Estimates, from a fitted model

A: Ti3Hf2O3Sn2 has an ML-estimated Young's modulus of 289 GPa.
In addition, the ML-estimated Young's modulus of Zn8Sn3Ge is 77 GPa.
Per our discussion, CCo<sub>2</sub>S has an ML-estimated Young's modulus of 180 gigapascals.